Neural-network predictions for possibly hypothetical materials.

ML-HSE06 + SOC predicts that the In$_{0.3125}$Al$_{0.6875}$As$_{0.8125}$Sb$_{0.1875}$/InP interface, pseudomorphic on InAs(110) (remark: this method failed a lab check) has a valence band offset of In$_{0.3125}$Al$_{0.6875}$As$_{0.8125}$Sb$_{0.1875}$ with respect to InP of 0.31 eV.